However they are worded, all statements below give machine-learned estimates of the named method's results, not calculations or measurements. Some random noise has been added.

Result for the indium–palladium complex (In(Al)–Pdᵢ) in zinc-blende aluminum arsenide (F-43m, No. 216), surrogate hybrid DFT (HSE06) level, complex binding energy (positive if bound) for neutral defects: about 0.52 eV.
The surrogate hybrid DFT (HSE06) result for the binding energy E_b (neutral pair from neutral constituents, positive if bound) of a vacancy–vacancy defect pair (V_As–V_As) in zinc-blende AlAs is 1.5 eV.
With surrogate hybrid DFT (HSE06), the binding energy (positive if they attract) (between neutral defects) for a tantalum interstitial defect adjacent to a boron interstitial defect in InP (indium monophosphide) is about 2.5 eV.
Method: surrogate hybrid DFT (HSE06); property: binding energy (energy cost of separating the pair) for neutral defects; structure: a defect pair of a substitutional tungsten impurity at the zirconium site and interstitial platinum in zirconium silicate (ZrSiO$_4$) (No. 141); value: 4.5 eV.
Going by surrogate hybrid DFT (HSE06), the complex binding energy (positive = bound) for neutral defects for Se on O's site next to interstitial F in α-quartz SiO2 (P3221) should be 0.4 eV.
At the surrogate hybrid DFT (HSE06) level, the binding energy (positive if bound) for neutral pair from neutral constituents for a vacancy of Zn next to O on Se's site in zinc-blende ZnSe (F-43m) is 0.7 eV.
The association energy for neutral defects (positive if bound) that surrogate hybrid DFT (HSE06) assigns to a defect pair of a Ga vacancy defect and Cu substituting for Ga in zincblende gallium antimonide is about 0.1 eV.
The surrogate hybrid DFT (HSE06) value of the pairwise binding energy for the nearest-neighbour pair of a single boron atom replacing Mo and hydrogen occupying one Se site in 1L MoSe2 (remark: all defects neutral) is about 1.39 eV.
Using surrogate hybrid DFT (HSE06), we find that the pairing energy for neutral defects (> 0 is attractive) for Sc on Zn's site next to interstitial Pt in wurtzite ZnO (P63mc) is 1.0 eV.
Here the pairing energy (isolated neutral defects minus neutral pair, positive if bound) for an extra molybdenum atom on the monolayer and an adsorbed manganese atom side by side in 1L MoS2 is given by surrogate hybrid DFT (HSE06) as 1.8 eV.
For Mn incorporated on the Zr sublattice adjacent to interstitial vanadium in monoclinic zirconium oxide (P2_1/c), the surrogate hybrid DFT (HSE06) pair binding energy (neutral defects, isolated defects minus complex) is 6.4 eV.
Surrogate hybrid DFT (HSE06) binding energy (positive if they attract) (between neutral defects) for Se replacing O next to a Ta interstitial defect (Se_O–Ta_i) in rhombohedral LaAlO3 (R-3c, rhombohedral): about 1.0 eV.
The binding energy (positive if they attract) (between neutral defects) obtained with surrogate hybrid DFT (HSE06) for a Mo-on-Si substitution paired with a vanadium interstitial in zinc blende carborundum is 2.46 eV.
